Learned estimates of DFT results for known or invented materials

Within ML-r2SCAN, the (213) facet of Ti2Cu2Al (P42/mnm) is found to have a work function φ of 4.13 eV.

Within ML-PBEsol, the (110) facet of RbAgSn3 (I4mm) is found to have a work function φ of 3.53 eV.

Within ML-r2SCAN, the (310) facet of Ca2RuIrSi2 (P-4m2) is found to have a work function φ of 3.42 eV.

The (110) surface of BaPt3 (Pm-3m) was studied in ML-PBEsol, where its work function φ equals 3.30 eV.